C$_{7}$H$_{7}$ZnAg$_{4}$W [P$\bar{1}$, triclinic]; ML-r2SCAN+rVV10; average electron effective mass: 0.87 m0
Bi2PoS5 [Cmcm]; ML-r2SCAN+rVV10; average electron effective mass: 0.251 m0
BeGdCsS$_{3}$ [Cmcm, orthorhombic]; ML-r2SCAN+rVV10; average electron effective mass: 0.98 m0
CaFe2O4-type La$_{2}$BaO$_{4}$; ML-DFT (r2SCAN); average electron effective mass: 0.85 m0
InBa$_{2}$GeP [P2$_{1}$/m, monoclinic]; ML-r2SCAN+rVV10; average electron effective mass: 0.37 m0
Re$_{2}$La$_{5}$O$_{12}$ [C2/m, monoclinic]; ML-DFT (r2SCAN); average electron effective mass: 8.4 m0
AlGa$_{2}$LaS$_{6}$ [C2/c, monoclinic]; ML-r2SCAN+rVV10; average electron effective mass: 0.82 m0
triclinic BaZnV₂O₇ (barium zinc divanadate) [P1̄]; ML-DFT (r2SCAN); average electron effective mass: 9.2 m0
KCdIrCl6 [P312]; ML-r2SCAN+rVV10; average electron effective mass: 5.5 m0
Tl2Mn(SO4)2·6H2O [P21/c]; ML-DFT (r2SCAN); average electron effective mass: 0.95 m0
Cs$_{4}$P$_{9}$S$_{9}$ [P$\bar{1}$, triclinic]; ML-DFT (r2SCAN); average electron effective mass: 4.6 m0
MgK$_{2}$Br$_{2}$Cl$_{2}$ [I4/mmm, tetragonal]; ML-r2SCAN+rVV10; average electron effective mass: 0.40 m0
SrAsO$_{2}$Br [P2$_{1}$2$_{1}$2$_{1}$, orthorhombic]; ML-DFT (r2SCAN); average electron effective mass: 2.28 m0
Zn$_{2}$Tl$_{3}$CsF$_{8}$ [P$\bar{3}$m1, trigonal]; ML-DFT (r2SCAN); average electron effective mass: 0.73 m0
InCs$_{3}$F$_{6}$ [I4/mmm, tetragonal]; ML-DFT (r2SCAN); average electron effective mass: 0.55 m0
lithium orthosilicate (Li$_{4}$SiO$_{4}$) [Cmcm, orthorhombic]; ML-DFT (r2SCAN); average electron effective mass: 0.61 m0